Provenance: each value below was estimated by a machine-learned model emulating the named method, and none was calculated or measured. Some random noise has been added.

Within ML-estimated r2SCAN, the segregation energy per atom (most stable interface position minus a position inside the semiconductor) for the Pd interstitial at the interface of Si(001) with an overlayer of Pt2Ge (remark: an idealized interface) comes to -1.7 eV.
According to ML-estimated r2SCAN, the best-site segregation energy for Al at an interstitial site located at the Ge(110)/Ni3Ge (Cu3Au type) boundary (remark: an idealized interface) equals about -3.5 eV.
Next is N substituting for Si at the Hf5Ga3/SiGe(001) interface (remark: an idealized interface), where ML-estimated r2SCAN puts the dopant segregation energy (positive if the dopant prefers the semiconductor interior to every interface site) at -4.9 eV.
The value we adopt for the ML-estimated r2SCAN segregation energy per dopant atom of In substituting for Si where NiGe meets SiGe(001) (remark: an idealized interface) is -0.9 eV.
The segregation energy (final minus initial energy as the dopant leaves the semiconductor interior for the best interface site) for an extra Pt atom between lattice sites sitting between the V3Sn film and the Si(110) surface (remark: an idealized interface), according to ML-estimated r2SCAN, is -1.8 eV.
For the Zr_i defect at the interface that Ge(001) forms with Pb (remark: an idealized interface), the ML-estimated r2SCAN segregation energy (minimum dopant energy over interface sites minus its energy within the semiconductor) is -2.1 eV.
When one O atom in an interstitial position in the interfacial region of TaRu (relaxed from COD 1523017)/SiGe(001) (remark: an idealized interface) is treated with ML-estimated r2SCAN, the segregation energy (minimum dopant energy over interface sites minus its energy within the semiconductor) is -1.59 eV.
